Mg4ZrTiMo2O12 (space group R3) by ML-r²SCAN+U -> hole mass (in the ab plane) 8.6 m_e
GaFeP2 (space group C2/c) by ML-DFT (r2SCAN) -> universal anisotropy index 0.53
YWN3 (space group P-3) by ML-hybrid DFT (HSE06) -> birefringence 0.186
Ta3V3Cu2W12 (space group P-1) by ML-DFT (r2SCAN) -> density 16.5 g/cm³